Estimated by a model fitted to DFT

Task: estimate the ML-HSE06 result for the Na_Si-Siᵢ complex in HfSiO₄ in I4₁/amd (remark: shallow levels aren't counted).
Answer: E(+/−) - E_VBM 4.3 eV

Task: estimate the ML-HSE06 result for the Ni_Al-Zn_Al complex in sapphire (Al₂O₃) (remark: shallow levels aren't counted).
Answer: E(2−/3−) - E_VBM 7.17 eV

Task: estimate the estimated HSE06 result for the Al_Ga-As_Ga complex in zinc blende GaAs in F4̄3m (remark: shallow levels aren't counted).
Answer: E(2+/+) - E_VBM 0.46 eV

Task: estimate the ML-HSE06 result for the Be_Si-P_Si complex in sinoite (Si₂N₂O).
Answer: binding energy for EF at the CBM (energy released on pairing) -1.84 eV